Estimated by a model fitted to DFT

3C-GaP, N at a site normally held by P directly beside one C atom in place of a host P atom by surrogate HSE06 => binding energy (Fermi level at the valence band's top) -0.04 eV
4H-SiC, substitutional Be on the Si site and Lu occupying one C site on neighbouring sites by ML-HSE06 => reaction energy gain for Be_Si(0) + Lu_C(+3) → Be_Si–Lu_C(+3) 3.65 eV
α-GaN, Mg_Ga-C_i pair by estimated HSE06 => pair binding energy (Mg_Ga(-1) + C_i(0) → Mg_Ga–C_i(-1)) 0.51 eV
rutile TiO2, Ga on Ti's site next to interstitial Fe by ML-estimated HSE06 => neutral binding energy 3.1 eV